All values below are estimates from a machine-learned model of what the named method would give, not calculations or measurements. Some random noise has been added.

ML-predicted HSE06 | the 1NN complex of the Ag_Si substitutional defect with one Zr atom in an interstitial position in SiGe, ordered as zinc blende (the real alloy is random) | binding energy (neutral pair relative to its separate neutral parts, positive if bound) | 2.5 eV
Based on ML-predicted HSE06, the pair binding energy (neutral charge states, negative if unbound) for a pair of adjacent defects in SiGe comprising the Zr_i defect and Mg occupying one Si site is estimated at 2.1 eV.
Using ML-predicted HSE06, we find that the binding energy (drop in energy from two distant neutral defects to one neutral pair) for Au occupying one Ge site paired with interstitial Nb at nearest-neighbour distance in SiGe (F-43m) is 1.81 eV.
For the pair binding energy of the Mn_i defect directly beside the B_Ge substitutional defect in Ge (Fd-3m) (remark: all defects neutral), ML-predicted HSE06 yields about 1.53 eV.
Going by ML-predicted HSE06, the pair dissociation energy (energy needed to split the neutral pair into isolated neutral defects) for SiGe (F-43m) containing one Sb atom in place of a host Ge atom and Y substituting for Ge as nearest neighbours should be 1.1 eV.
What does ML-predicted HSE06 give for the neutral-pair binding energy of one Ca atom in place of a host Si atom paired with a substitutional Zr atom at nearest-neighbour distance in Si (Fd-3m)? 2.7 eV.
The ML-predicted HSE06 value of the total vacancy-dopant binding energy for the N2CV complex in germanium (remark: all defects neutral) is 3.4 eV.
In this work, the sequential binding energy (energy with which the preformed neutral cluster holds one further neutral interstitial) for Ge containing Na at an interstitial site attached to a vacancy whose nearest neighbours include two S at the ML-predicted HSE06 level is about 2.45 eV.
